Surrogate-model predictions

With estimated r2SCAN+rVV10, we obtain for I4/mmm Sr4P2O(001) on Pbca PdS2(001) a work of separation of 0.7 J/m².
With estimated r2SCAN+rVV10, we obtain for Tb (0001) on a rhombohedral Al2O3 (0001) substrate (remark: this method failed a lab check: work of separation) a work of separation of 2.3 J/m².
With estimated r2SCAN+rVV10, we obtain for ErAs (100) on a GaP (100) substrate (remark: this method failed a lab check: work of separation) a work of separation of 1 J/m².
Calculations on Y2BiO2 (103) on an Ag (111) substrate with estimated r2SCAN+rVV10 yield a work of separation of 1.2 J/m².